These notes report only estimates from a machine-learned model of what the named methods would give, not calculations or measurements. Some random noise has been added.

With the ML-r2SCAN functional, the best-site segregation energy (interface minus semiconductor interior) for an extra Sc atom between lattice sites at the interface of Rh2Ge on Si(001) (remark: an idealized interface) works out to about -3.52 eV.
System: a single Ti atom replacing Si as a nearest neighbour of the Ta interstitial in silicon; functional: ML-HSE06; pair dissociation energy (energy needed to split the neutral pair into isolated neutral defects): 1.7 eV.
When the amorphous Al0.8Y0.2O1.5/Ge(001) interface with Cl at an interstitial site (remark: an idealized interface; a learned potential made the glass) is treated with ML-r2SCAN, the dopant segregation energy is -3.8 eV.
ML-HSE06 | interstitial Ti and the Br-on-Se substitution in adjacent positions in the WSe2 (P63/mmc) lattice | neutral-pair binding energy | 0.29 eV
Result for an interface holding 7.6 atoms of P per square nanometre between In(101) and rock salt-type HfC(001) (remark: this method has passed no lab check, and failed one on pairs that react), ML-r2SCAN+rVV10 level, impurity-modified work of separation: about 0.8 J/m².
For reference, the ML-r2SCAN work of separation (relaxed separated slabs minus the joined interface, per unit area, with the impurity on its preferred side) for Ag(001) in contact with Si-ended V3Si(111) (A15 structure) across an interface containing a sheet density of 2.6e14 O atoms per cm² (remark: not checked against measurements) is 1.2 J/m2.
The ML-HSE06 value of the defect-pair binding energy (all species neutral, positive for attraction) for GeO2 (P42/mnm) containing the Ge monovacancy and Li substituting for Ge as nearest neighbours is about -0.8 eV.
For the segregation energy for one Pd atom in an interstitial position at the interface between TaB2 and Si(110) (remark: an idealized interface), the ML-r2SCAN value is -2.1 eV.
Question: For the Pt(111)/Ni2B(101) (CuAl2 structure) interface after the addition of Cl at 13.6 atoms per nm² (remark: not checked against measurements), what is the film-substrate work of separation (including relaxation, with the impurity remaining on the surface where it is more stable) in ML-r2SCAN? Answer: 1.35 J/m2.
For the interface between Au(111) and YOF(0001) (rhombohedral oxyfluoride structure) containing 4.0e14 Zr atoms per square centimetre (remark: not checked against measurements), the interfacial work of separation (both surfaces relaxed, impurity retained by the one that binds it more strongly) at the ML-r2SCAN level of theory is about 0.6 J/m².
The value we adopt for the ML-r2SCAN segregation energy (best interface site versus semiconductor bulk, negative values favour pile-up) of one C atom in place of a host Si atom at the amorphous TiO2/Si(001) interface (remark: an idealized interface; a learned potential made the glass) is -1.3 eV.
Note that the ML-HSE06 binding energy for one Hf atom in place of a host Sn atom with the O interstitial as its nearest neighbour in rutile SnO2 (remark: all defects neutral) is about 0.7 eV.
We consider the 1NN complex of substitutional P with one Co atom in an interstitial position in germanium, for which the ML-HSE06 pair binding strength (energy by which the neutral pair lies below its separate neutral constituents) is about 1.1 eV.
The pair stabilization energy (energy saved by combining two neutral defects into a neutral complex) that ML-HSE06 assigns to a complex of an extra F atom between lattice sites and one As atom in place of a host Zr atom at nearest-neighbour separation in ZrSiO4 is 4.26 eV.
Checked the ML-r2SCAN interface segregation energy for the C-on-Ge substitution at the amorphous SiO2/Ge(001) interface (remark: an idealized interface; a learned potential made the glass) and got about -0.4 eV.
According to ML-r2SCAN+rVV10, the relaxed work of separation for a layer of Ni(111) on a substrate of TaN-ended ε-TaN-type TaN(11-21) with 5.7 atoms/nm² of O sandwiched between them (remark: this method has passed no lab check, and failed one on pairs that react) equals about 1.5 J/m2.
Within ML-r2SCAN, the best-site segregation energy (interface minus semiconductor interior) for Be at a site normally held by Si at the plane of contact between YC2 and Si(110) (remark: an idealized interface) comes to -2.1 eV.
The ML-r2SCAN dopant segregation energy (positive if the dopant prefers the semiconductor interior to every interface site) for an interface between Ta2Si (CuAl2 type) and Si(001) containing one Ta atom in an interstitial position (remark: an idealized interface) is -2.5 eV.
